About these data: all values are estimated by a machine-learned model of the named method and are neither calculated nor measured. Some random noise has been added.

The pairing energy (positive means attraction) for neutral defects that ML-hybrid DFT (HSE06) assigns to interstitial Pd next to interstitial Ta in zinc-blende SiGe (F-43m, an ordered alloy) is 1.1 eV.
The ML-DFT (r2SCAN) data give the energy of segregation (dopant at the optimal interface site minus dopant in the semiconductor) for magnesium on a host lattice site at the HfGe2 (C49)/Si(100) interface (remark: an idealized interface) as about -2.39 eV.
Q: What is the ML-DFT (r2SCAN) segregation energy per dopant atom for nitrogen on the Si sublattice at the interface of Pt3Si on SiGe(100) (remark: an idealized interface)? A: about -2.0 eV.
For the complex binding energy (positive if bound) for neutral pair from neutral constituents of the Sc_{i}–Ta_{i} pair in zinc-blende Si0.5Ge0.5 (an ordered alloy), ML-hybrid DFT (HSE06) yields 1.4 eV.
For the Au_Mg-Ge_Mg complex in MgO, the ML-hybrid DFT (HSE06) pair binding energy (neutral defects, energy released on pairing) is about 4.7 eV.
Note on a complex of one vacancy and one Al and one Bi on adjoining lattice sites in diamond-cubic germanium: total binding energy (energy released on assembling the neutral cluster from isolated neutral defects) with ML-hybrid DFT (HSE06) is about 2.5 eV.
Next is the S2GeV cluster in diamond cubic Si (Fd-3m) (remark: all defects neutral), where ML-hybrid DFT (HSE06) puts the total vacancy-dopant binding energy at 6.0 eV.
The ML-hybrid DFT (HSE06) result for the binding energy Eb (isolated defects minus complex) for neutral pair from neutral constituents of the bromine-tellurium pair (Br(Si)–Te(Si)) in diamond cubic Si (Fd3̄m, no. 227) is 1.7 eV.
In this work, the work of separation after relaxation for Al2O3(0001) (corundum structure) coated with Pt(111), with a sheet density of 7.7e14 hydrogen atoms per cm² at the boundary (remark: not checked against measurements) at the ML-DFT (r2SCAN) level is about 1.1 J m⁻².
